Estimated by a model fitted to DFT

Within ML-HSE06, a Br-for-As substitution neighboring a C-for-As substitution in AlAs is found to have a binding energy (positive if they attract) (between neutral defects) of 1.98 eV.

Y on Si's site next to interstitial K in alpha-quartz SiO2 (space group P3221) was studied in ML-predicted HSE06, where its binding energy (positive if they attract) (Y_Si(-1) + K_i(-1) → Y_Si–K_i(-2)) equals -0.03 eV.

Within ML-HSE06, a Lu-for-Si substitution neighboring antisite Si on the O sublattice in tetragonal ZrSiO4 (space group I4_1/amd, no. 141) is found to have a binding energy (positive if they attract) (Fermi level at mid-gap) of 1.92 eV.

A Cd-for-Al substitution neighboring a La-for-Al substitution in AlN was studied in ML-estimated HSE06, where its binding energy (positive if they attract) (between neutral defects) equals 0.33 eV.

A substitutional Bi dopant neighboring an interstitial Na atom in cubic C (space group Fd-3m, no. 227) was studied in ML-predicted HSE06, where its binding energy (positive if they attract) (Bi_C(-1) + Na_i(+1) + e⁻ → Bi_C–Na_i(-1)) equals 2.02 eV.

In on Ga's site next to interstitial N in zinc-blende GaP (space group F-43m) was studied in ML-estimated HSE06, where its binding energy (positive if they attract) (Fermi level at mid-gap) equals 0.06 eV.

An interstitial F atom neighboring an interstitial N atom in monoclinic HfO2 was studied in surrogate HSE06, where its binding energy (positive if they attract) (F_i(0) + N_i(+2) → F_i–N_i(+2)) equals 1.42 eV.

A Si-for-N substitution neighboring an interstitial Be atom in GaN was studied in estimated HSE06, where its binding energy (positive if they attract) (Si_N(0) + Be_i(+2) → Si_N–Be_i(+2)) equals 0.51 eV.

An interstitial H atom neighboring an interstitial Ni atom in alpha-quartz GeO2 (space group P3_121, no. 152) was studied in estimated HSE06, where its binding energy (positive if they attract) (H_i(+1) + Ni_i(0) → H_i–Ni_i(+1)) equals 0.38 eV.

Fe on Ge's site next to interstitial F in zinc-blende SiGe (space group F-43m) (an ordered alloy) was studied in ML-estimated HSE06, where its binding energy (positive if they attract) (Fermi level at the valence band's top) equals 0.37 eV.

A Ga-for-Si substitution neighboring a H-for-Si substitution in 4H-SiC (space group P6_3mc, no. 186) was studied in ML-HSE06, where its binding energy (positive if they attract) (Ga_Si(-1) + H_Si(-2) → Ga_Si–H_Si(-3)) equals -0.51 eV.

Within estimated HSE06, an Al-for-Ga substitution neighboring a Ba-for-Ga substitution in monoclinic Ga2O3 is found to have a binding energy (positive if they attract) (between neutral defects) of 0.2 eV.

A Nb-for-W substitution neighboring a Re-for-W substitution in 2H-WS2 was studied in ML-predicted HSE06, where its binding energy (positive if they attract) (Fermi level at the valence band's top) equals 0.43 eV.

A Cu-for-Y substitution neighboring a Si-for-O substitution in cubic Y2O3 (space group Ia-3, no. 206) was studied in ML-HSE06, where its binding energy (positive if they attract) (Cu_Y(-2) + Si_O(0) → Cu_Y–Si_O(-2)) equals 1.92 eV.

A C-for-Zr substitution neighboring an interstitial Co atom in monoclinic ordered Hf0.5Zr0.5O2 (space group Pc, no. 7) (ordered alloy structure) was studied in estimated HSE06, where its binding energy (positive if they attract) (C_Zr(-2) + Co_i(+1) → C_Zr–Co_i(-1)) equals 2.36 eV.

Within surrogate HSE06, interstitial Fe next to interstitial N in diamond cubic Si (space group Fd-3m) is found to have a binding energy (positive if they attract) (Fermi level at the conduction band's bottom) of 1.17 eV.

A Be-for-Ga substitution neighboring a La-for-Ga substitution in GaSb was studied in surrogate HSE06, where its binding energy (positive if they attract) (Be_Ga(-1) + La_Ga(0) → Be_Ga–La_Ga(-1)) equals 0.19 eV.

Within surrogate HSE06, Si on Ga's site next to interstitial Cr in zinc-blende GaAs (space group F-43m) is found to have a binding energy (positive if they attract) (between neutral defects) of 0.2 eV.

Within ML-HSE06, a C-for-Si substitution neighboring an In-for-Hf substitution in tetragonal HfSiO4 (space group I4_1/amd, no. 141) is found to have a binding energy (positive if they attract) (C_Si(-2) + In_Hf(-1) → C_Si–In_Hf(-3)) of -0.36 eV.

Within ML-estimated HSE06, a B-for-Zn substitution neighboring a Si-for-Zn substitution in zinc-blende ZnS is found to have a binding energy (positive if they attract) (B_Zn(+1) + Si_Zn(+2) → B_Zn–Si_Zn(+3)) of -0.55 eV.

Antisite Al on the O sublattice neighboring an interstitial Co atom in α-Al2O3 was studied in ML-estimated HSE06, where its binding energy (positive if they attract) (Al_O(-1) + Co_i(-1) → Al_O–Co_i(-2)) equals 1.38 eV.

An As-for-O substitution neighboring a Mn-for-In substitution in monoclinic InGaZnO4 (space group P2/m, no. 10) (ordered alloy structure) was studied in surrogate HSE06, where its binding energy (positive if they attract) (As_O(+1) + Mn_In(0) → As_O–Mn_In(+1)) equals 0.76 eV.

Within estimated HSE06, an I-for-N substitution neighboring a W-for-B substitution in cubic BN (space group F-43m, no. 216) is found to have a binding energy (positive if they attract) (between neutral defects) of 2.92 eV.

A Mo-site vacancy neighboring an interstitial N atom in molybdenite (MoS2) (space group P6_3/mmc, no. 194) was studied in ML-HSE06, where its binding energy (positive if they attract) (v_Mo(-2) + N_i(0) → v_Mo–N_i(-2)) equals 1.99 eV.

A substitutional S dopant neighboring an interstitial Cl atom in Ge was studied in ML-HSE06, where its binding energy (positive if they attract) (S_Ge(0) + Cl_i(+1) → S_Ge–Cl_i(+1)) equals 1.67 eV.

A La-for-Ti substitution neighboring a Ti-site vacancy in anatase TiO2 (space group I4_1/amd, no. 141) was studied in surrogate HSE06, where its binding energy (positive if they attract) (La_Ti(-1) + v_Ti(0) → La_Ti–v_Ti(-1)) equals 0.74 eV.

An Ag-for-Al substitution neighboring a Ge-for-Al substitution in rhombohedral perovskite LaAlO3 was studied in estimated HSE06, where its binding energy (positive if they attract) (Ag_Al(-1) + Ge_Al(+1) → Ag_Al–Ge_Al(0)) equals 0.26 eV.

Within ML-predicted HSE06, a Ta-for-Sn substitution neighboring an interstitial Na atom in rutile SnO2 (space group P4_2/mnm, no. 136) is found to have a binding energy (positive if they attract) (Fermi level at mid-gap) of -0.28 eV.

Within ML-HSE06, a Sn-for-Si substitution neighboring a Te-for-N substitution in beta-Si3N4 (space group P6_3/m, no. 176) is found to have a binding energy (positive if they attract) (Sn_Si(-2) + Te_N(0) → Sn_Si–Te_N(-2)) of 1.44 eV.

A Ta-for-Zn substitution neighboring a Zn self-interstitial in ZnSe was studied in ML-HSE06, where its binding energy (positive if they attract) (Ta_Zn(+1) + Zn_i(+2) → Ta_Zn–Zn_i(+3)) equals -0.45 eV.

As on O's site next to Mg on Zn's site in wurtzite ZnO (space group P63mc) was studied in ML-estimated HSE06, where its binding energy (positive if they attract) (As_O(-1) + Mg_Zn(0) → As_O–Mg_Zn(-1)) equals -0.23 eV.

Within ML-predicted HSE06, a vacancy of N next to interstitial Cl in Si2N2O (space group Cmc21) is found to have a binding energy (positive if they attract) (v_N(+1) + Cl_i(0) → v_N–Cl_i(+1)) of 2.67 eV.